# Output of a DFT surrogate for materials that may not exist

Crystal  Space group  System  Theory  Remark  Result
GaPdSr  Pnma, no. 62  Ga–Sr exchange defect, charge: 0  ML-r2SCAN  -  total energy change on exchanging the positions of two nearby atoms 2.18 eV
AuIn$_{3}$Se$_{7}$Sn  P6$_{3}$, no. 173  -  ML-r²SCAN+rVV10  -  modulus of rigidity 14.2 GPa
lead antimonate  Ima2, no. 46  -  ML-r2SCAN  -  r2SCAN electronic dielectric constant 4.92
Fr2RbSb  F-43m  -  ML-r²SCAN+rVV10  -  conduction-band effective mass 0.153 m_0
CoY$_{2}$Zn$_{3}$  Cm, no. 8  (010) slab  ML-r2SCAN  -  surface energy σ 1.33 J m⁻²
Ta-terminated Ta$_{2}$AlC (0001) covered by Au (111)  -  -  ML-r²SCAN+rVV10  this method failed a lab check  interface separation energy 4.26 J m⁻²
Ba$_{2}$In$_{5}$Zn$_{3}$  Ibam, no. 72  (021) slab  ML-r2SCAN  -  workfunction 3.52 eV
Th3Te4  Cmmm  (021) surface  ML-r2SCAN  -  workfunction 3.47 eV
InBO3  R-3c  (10-14) surface  ML-RPBE  -  E$_{ad}$ of O using RPBE 3.36 eV
Hf$_{3}$MoN$_{6}$  Cmc2$_{1}$, no. 36  neutral N monovacancy, N-rich  ML-r2SCAN  -  defect formation enthalpy ΔH$_{f}$ 2.53 eV
GaLa/a-Al$_{2}$O$_{3}$ gate stack  -  -  ML-r2SCAN  a learned potential made the glass; this method failed a lab check  WF_eff 3.34 eV
La(111) on BeAl2O4(100) (olivine structure)  -  -  ML-r²SCAN+rVV10 with HSE06 band edges  -  n-type barrier height 3.86 eV
Bi on GaN (000-1)  -  -  ML-r2SCAN  -  interfacial energy per unit area (γ$_{int}$) 1.47 J m⁻²
AlZrNbO6  P321  -  ML-r2SCAN  -  modulus of rigidity 100 GPa
InMoO$_{6}$Pa  P312, no. 149  -  ML-HSE06  -  predicted bandgap energy 1.48 eV
ordered WSe$_{1.5}$S$_{1.5}$  P2$_{1}$, no. 4  -  ML-r2SCAN  -  conduction-band effective mass 0.75 m_0
amorphous Fe74B17P9  -  -  ML-r2SCAN  a learned potential made the glass; the modulus is about 15% above a fully relaxed glass's  Young's modulus E 168 GPa
MgPd$_{2}$Si  Cmcm, no. 63  -  ML-r2SCAN  -  bulk modulus K 129 GPa
AcBiO$_{10}$Sn$_{4}$Zn$_{2}$  Cmc2$_{1}$, no. 36  -  ML-r2SCAN  -  conduction-band effective mass 0.78 m_0
amorphous SiO$_{2}$/HfO$_{2}$ with a mixed-oxide dipole layer (75% Al, 25% Sm)  -  -  ML-r2SCAN  a learned potential made the glass; this method failed a lab check; the HfO2 is largely crystalline  V$_{t}$ shift -0.081 V
NSc$_{2}$  P4$_{2}$/mnm, no. 136  (211) slab  ML-r2SCAN  -  surface energy σ 1.70 J m⁻²
O$_{24}$Ti$_{7}$Zr$_{5}$  P2, no. 3  at 300 K  ML-r2SCAN  -  κ$_{L}$ (isotopically pure) 2.42 W/mK
H$_{0.46}$Pb$_{0.31}$C$_{0.23}$ glass (ρ = 2.479 g/cm³)  -  -  ML-r²SCAN+rVV10  a learned potential made the glass  Young's modulus E 82 GPa
Ba$_{2}$F$_{2}$Te$_{2}$Zn  P-4m2, no. 115  -  ML-r²SCAN+rVV10  -  E$_{form}$ -2.59 eV atom⁻¹